Predictions of a model fitted to DFT (not first-principles results).

According to ML-r2SCAN, HfZrRu2H6 in Pmm2 has a formation energy of -0.41 eV per atom.